Task: estimate the ML-r2SCAN meta-GGA result for CdSbSeClO (Pnma).
Answer: effective mass of the hole polaron 2.90 m0

Task: estimate the ML-r2SCAN meta-GGA result for Ni3RuLa2As4 (P4_332).
Answer: total magnetic moment per atom 0.001 μB/atom

Task: estimate the ML-r2SCAN+U result for AlInSi2O8 (P1).
Answer: crystal density 3.46 g/cm3

Task: estimate the ML-r2SCAN meta-GGA result for Co5Ge7 (I4mm).
Answer: ε_2 at 1.5 eV excluding the intraband (Drude) term 22.4

Task: estimate the ML-r2SCAN meta-GGA result for Sn2CuMgBa (I-4m2).
Answer: crystal density 5.83 g/cm3

Q: What does ML-r2SCAN meta-GGA give for Ta6Ac9Se4S2N15 (Pban)?
A: The VB1–VB2 splitting is 0.001 eV.

Q: What does ML-r2SCAN meta-GGA give for TiCuGaGe (Pmmm)?
A: The magnetisation μ_0M is 0.039 T.

Task: estimate the ML-r2SCAN+rVV10 with HSE06 band edges result for Ag on Be's site in AgBe2AlTe4 (I-42m) (in the growth that favours it most) (remark: further charges may be stable).
Answer: formation energy E_f of the defect with charge -1 for a Fermi level at the top of the valence band 0.81 eV

Q: What does ML-r2SCAN meta-GGA give for CoOS (Pmn2_1)?
A: The energy of the lowest non-ferromagnetic order relative to the ferromagnetic state is -26 meV per magnetic atom.

Q: What does ML-r2SCAN meta-GGA give for TaCrNi2B2 (Amm2)?
A: The ε_2 at 2 eV excluding the intraband (Drude) term is 27.1.

Task: estimate the ML-HSE06 hybrid DFT result for HfLi2Se3 (C2/m).
Answer: estimated band gap with SOC 1.89 eV

Q: What does ML-r2SCAN meta-GGA give for InHf4SbC2 (P-6m2)?
A: The lowest volume plasmon energy E_p is 17.7 eV.